ErAu contact to AlGaAs<sub>2</sub>(001) / ML-r2SCAN with HSE06 band edges (remark: this method failed a lab check; 4f levels left out) / electron Schottky barrier: 0.54 eV
Ti3Pt5 on diamond(001) / ML-r2SCAN with HSE06 band edges (remark: this method failed a lab check) / electron Schottky barrier: 4.04 eV
Nb<sub>3</sub>Pt contact to GaN(000-1) / ML-r2SCAN with HSE06 band edges (remark: this method failed a lab check) / electron Schottky barrier: 0.92 eV
V<sub>3</sub>Ir contact to Ga<sub>2</sub>AsSb(110) / ML-r2SCAN with HSE06 band edges (remark: this method failed a lab check) / electron Schottky barrier: 0.13 eV
LaPt<sub>5</sub> contact to AlP(110) / ML-r2SCAN with HSE06 band edges (remark: this method failed a lab check) / electron Schottky barrier: 0.85 eV
VB on Si(110), with segregated N / ML-r2SCAN with HSE06 band edges (remark: this method failed a lab check) / electron Schottky barrier: 0.51 eV
PtSi contact to GaN(10-10) / ML-r2SCAN with HSE06 band edges (remark: this method failed a lab check) / electron Schottky barrier: 0.78 eV
V2C on Si(001), with segregated Cl / ML-r2SCAN with HSE06 band edges (remark: this method failed a lab check) / electron Schottky barrier: 0.48 eV
TiCu contact to CdS(0001) / ML-r2SCAN with HSE06 band edges (remark: this method failed a lab check) / electron Schottky barrier: -0.22 eV
WNi<sub>4</sub> contact to GaN(000-1) / ML-r2SCAN with HSE06 band edges (remark: this method failed a lab check) / electron Schottky barrier: 1.30 eV
Ni2P on Si(001) / ML-r2SCAN with HSE06 band edges (remark: this method failed a lab check) / electron Schottky barrier: 0.55 eV
TiSb contact to AlN(10-10) / ML-r2SCAN with HSE06 band edges (remark: this method failed a lab check) / electron Schottky barrier: 2.21 eV
YAu on AlGaN2(10-10) / ML-r2SCAN with HSE06 band edges (remark: this method failed a lab check) / electron Schottky barrier: 1.77 eV
CoSi<sub>2</sub> contact to ZnO(10-10) / ML-r2SCAN with HSE06 band edges (remark: this method failed a lab check) / electron Schottky barrier: -0.15 eV
Cr<sub>3</sub>Ga contact to BAs(001) / ML-r2SCAN with HSE06 band edges (remark: this method failed a lab check) / electron Schottky barrier: 1.18 eV
PtSi contact to 4H-SiC(0001) / ML-r2SCAN with HSE06 band edges (remark: this method failed a lab check) / electron Schottky barrier: 1.83 eV
Nb<sub>3</sub>Ga<sub>2</sub> contact to GaN(0001) / ML-r2SCAN with HSE06 band edges (remark: this method failed a lab check) / electron Schottky barrier: 0.83 eV
CaAg on Si(001), with segregated C / ML-r2SCAN with HSE06 band edges (remark: this method failed a lab check) / electron Schottky barrier: 0.33 eV
IrSi contact to c-BN(001) / ML-r2SCAN with HSE06 band edges (remark: this method failed a lab check) / electron Schottky barrier: 3.28 eV
NiAs contact to diamond(111) / ML-r2SCAN with HSE06 band edges (remark: this method failed a lab check) / electron Schottky barrier: 4.16 eV
AuCu<sub>3</sub> contact to InAlP<sub>2</sub>(001) / ML-r2SCAN with HSE06 band edges (remark: this method failed a lab check) / electron Schottky barrier: 1.19 eV
SnP3 on c-BN(110) / ML-r2SCAN with HSE06 band edges (remark: this method failed a lab check) / electron Schottky barrier: 2.66 eV
Au5Sn on AlN(0001) / ML-r2SCAN with HSE06 band edges (remark: this method failed a lab check) / electron Schottky barrier: 2.35 eV
Cr<sub>3</sub>Si contact to 4H-SiC(000-1) / ML-r2SCAN with HSE06 band edges (remark: this method failed a lab check) / electron Schottky barrier: 1.34 eV
TiIr<sub>3</sub> contact to ZnO(0001) / ML-r2SCAN with HSE06 band edges (remark: this method failed a lab check) / electron Schottky barrier: -0.64 eV
NiAs on In2AsP(110) / ML-r2SCAN with HSE06 band edges (remark: this method failed a lab check) / electron Schottky barrier: -0.05 eV
Lu<sub>3</sub>Si<sub>5</sub> contact to diamond(111) / ML-r2SCAN with HSE06 band edges (remark: this method failed a lab check) / electron Schottky barrier: 4.24 eV
Zr<sub>2</sub>Rh contact to CdZnTe<sub>2</sub>(001) / ML-r2SCAN with HSE06 band edges (remark: this method failed a lab check) / electron Schottky barrier: 0.62 eV
Cr contact to Ge(111) / ML-r2SCAN with HSE06 band edges (remark: this method failed a lab check) / electron Schottky barrier: 0.55 eV
ScPd contact to β-Ga<sub>2</sub>O<sub>3</sub>(100) / ML-r2SCAN with HSE06 band edges (remark: this method failed a lab check) / electron Schottky barrier: 0.05 eV
SrGe contact to AlN(10-10) / ML-r2SCAN with HSE06 band edges (remark: this method failed a lab check) / electron Schottky barrier: 2.22 eV
ScB<sub>12</sub> contact to GaN(0001) / ML-r2SCAN with HSE06 band edges (remark: this method failed a lab check) / electron Schottky barrier: 1.28 eV